La4Sc3GaO12 (space group Pnma) by ML-r2SCAN => ε_inf 4.60